Ca2TcGe2SbHO11 (No. 144) by ML-r2SCAN -> largest shear thickness coupling k2 1.0 %
In3Sb5O12 (No. 217) by ML-r2SCAN -> largest shear thickness coupling k2 2.0 %
Fe2PtSe9 (No. 4) by ML-r2SCAN+rVV10 and r2SCAN -> largest shear thickness coupling k2 0.6 %
CaZnO2 (P3121) by ML-r2SCAN -> largest shear thickness coupling k2 32.4 %
AgCoRhF6 (No. 149) by ML-r2SCAN+U and HSE06 -> largest shear thickness coupling k2 0.5 %
TiS2O8 (Pmn21) by ML-r2SCAN -> largest shear thickness coupling k2 0.7 %
LiSe3 (P1) by ML-r2SCAN+rVV10 and r2SCAN -> largest shear thickness coupling k2 8.0 %
SiS3 (No. 113) by ML-r2SCAN+rVV10 and r2SCAN -> largest shear thickness coupling k2 0.1 %
AgZnAlSe3 (No. 8) by ML-r2SCAN+rVV10 and r2SCAN -> largest shear thickness coupling k2 1.2 %
Fr2SiB4O9 (No. 5) by ML-r2SCAN and HSE06 -> largest shear thickness coupling k2 0.9 %
LaScO2Se (No. 1) by ML-r2SCAN -> largest shear thickness coupling k2 5.1 %
Li2La3Rh2Se3Cl3O16 (No. 156) by ML-r2SCAN and HSE06 -> largest shear thickness coupling k2 1.8 %
SrYTe3AsSe10 (R3m) by ML-r2SCAN+rVV10 and r2SCAN -> largest shear thickness coupling k2 8.5 %
Li2Ti2ZnOF10 (Pc) by ML-r2SCAN -> largest shear thickness coupling k2 2.9 %
BeCdGe2N4 (No. 82) by ML-r2SCAN -> largest shear thickness coupling k2 1.4 %
Zn3Be11S13 (P1) by ML-r2SCAN -> largest shear thickness coupling k2 0.5 %
Sc7AlAs8 (No. 216) by ML-r2SCAN+rVV10 and r2SCAN -> largest shear thickness coupling k2 0.3 %
MgAsS (No. 29) by ML-r2SCAN -> largest shear thickness coupling k2 1.1 %
AgY5S8 (No. 216) by ML-r2SCAN -> largest shear thickness coupling k2 0.2 %
BaAg2SnSeS3 (P1) by ML-r2SCAN -> largest shear thickness coupling k2 1.3 %
Rb2CdSiS4 (No. 121) by ML-r2SCAN -> largest shear thickness coupling k2 1.7 %
Ra4SbAsO (No. 107) by ML-r2SCAN+rVV10 and r2SCAN -> largest shear thickness coupling k2 0.7 %
AgSc5S8 (No. 216) by ML-r2SCAN -> largest shear thickness coupling k2 0.2 %
RaBe3O4 (P-62c) by ML-r2SCAN -> largest shear thickness coupling k2 0.1 %